* silver scandium telluride (AgScTe₂) (R3̄m): ML-r²SCAN+rVV10 shifted to the HSE06 gap n(589 nm) 4.44